{"compound": "cubic CdF₂ (111)/orthorhombic YCuS₂ (001) junction", "method": "ML-r²SCAN+rVV10 with HSE06 band edges", "valence band lineup (CdF₂ measured from YCuS₂) [eV]": -3.85}
{"compound": "monoclinic intermetallic Cr₂IrSn₆", "space_group": "C2/m, monoclinic", "method": "ML-r²SCAN+rVV10", "Drude plasma frequency [eV]": 2.46}